We used a machine-learned model to estimate what the named method would give for every value below; these are not calculations or measurements. Some random noise has been added.

Going by ML-estimated HSE06, the neutral-pair binding energy for a single Zr atom replacing Si next to a single La atom replacing Si in silicon should be 2.7 eV.
Note on the Sr(111)/W-ended WC(0001) (tungsten carbide structure) boundary decorated with an amount of S equivalent to 1.29 ML (remark: this method has passed no lab check, and failed one on pairs that react): relaxed separation work with ML-estimated r2SCAN+rVV10 is 1.2 J/m².
For an interface between HfGe2 and Si(001) containing a single Cu interstitial (remark: an idealized interface), the ML-estimated r2SCAN interfacial dopant segregation energy is -1.60 eV.
Density functional theory with ML-estimated HSE06 puts the pair dissociation energy (energy needed to split the neutral pair into isolated neutral defects) for a vacancy left by a missing In atom next to Ta on the In sublattice in InGaAs2 (P-4m2) at 1.4 eV.
The ML-estimated r2SCAN prediction for the bulk-to-interface segregation energy of the ZrGe2/Ge(111) heterointerface hosting a single C atom replacing Ge (remark: an idealized interface) is -0.61 eV.
Evaluating the pair binding strength (energy by which the neutral pair lies below its separate neutral constituents) for the V_W defect in the first coordination shell of C substituting for W in bulk 2H-WS2 with ML-estimated HSE06 gives 0.8 eV.
System: the Nb interstitial at the interface of amorphous TiZrO4 on Ge(001) (remark: an idealized interface; a learned potential made the glass); functional: ML-estimated r2SCAN; interfacial dopant segregation energy: -2.84 eV.
For a defect pair in GaP with one F atom in an interstitial position next to As on the P sublattice, the pair binding energy (energy of the isolated neutral defects minus that of the neutral pair) at the ML-estimated HSE06 level of theory is 0.6 eV.
Evaluating the separation energy per unit area (after relaxation, impurity kept on the side that minimizes the energy) for a layer of W(110) on a substrate of La2SiO5(-101) (X1 oxyorthosilicate structure) with Cl at an areal density of 6.9 nm^-2 sandwiched between them (remark: not checked against measurements) with ML-estimated r2SCAN gives about 0.0 J/m2.
The ML-estimated r2SCAN number for the segregation energy per atom (most stable interface position minus a position inside the semiconductor) of the Ni interstitial at the Ge(001) face beneath a layer of La (remark: an idealized interface) is -3.1 eV.
The ML-estimated HSE06 functional places the association energy (energy released on pairing, with all species neutral) for an extra Co atom between lattice sites with the H-on-Si substitution as its nearest neighbour in SiGe (F-43m) at 2.06 eV.
